Estimates for ideal, clean interfaces

We ran ML-estimated r²SCAN+rVV10 on P-6m2 WC(11-20) on top of Fd-3m MgCu2(110) and found that its work of separation per unit area is 3.6 J/m2. We ran ML-estimated r²SCAN+rVV10 on Pm-3m MgPd(110) on Pm-3m HoHg(110) and found that its work of separation per unit area is 2.2 J/m2.